Values estimated by a neural network for known or invented materials (not calculations).

formula  space group  system  theory  result
MgBe₄Te₄S  R3m  temperature: 300  ML-r2SCAN  average lattice thermal conductivity κ_L at room temperature without isotope scattering (Boltzmann transport equation, r2SCAN) 32.0 W m-1 K-1
Sr3Al2P4  Pnnm  at 300 K  ML-r2SCAN+rVV10  k_L (no isotope scattering) 4.2 W m-1 K-1
Sr₂Gd₂Si₄O₁₃  P2₁2₁2₁  at 300 K  ML-r2SCAN  k_L (no isotope scattering) 1.78 W m-1 K-1
SrPbSn₂Cl₈  P-1  at 300 K  ML-r2SCAN+rVV10  k_L (no isotope scattering) 0.56 W m-1 K-1